ML-r2SCAN+rVV10, quasi-harmonic to first order predicts that monoclinic La2BC [C2/m, no. 12] has a mean linear thermal expansion coefficient at room temperature from r2SCAN of 9 10⁻⁶/K.
ML-r2SCAN, quasi-harmonic to first order predicts that tetragonal Sr2CaMg3 [P4/mmm, no. 123] has a mean linear thermal expansion coefficient at room temperature from r2SCAN of 21 10⁻⁶/K.
ML-r2SCAN, quasi-harmonic to first order gives monoclinic Nb2CoRePt2 [P21/m, no. 11] a mean linear thermal expansion coefficient at room temperature from r2SCAN of 7 10⁻⁶/K.
ML-r2SCAN, quasi-harmonic to first order gives Zn9Cu4Ni8Pt18 [I-43m] a mean linear thermal expansion coefficient at room temperature from r2SCAN of 11 10⁻⁶/K.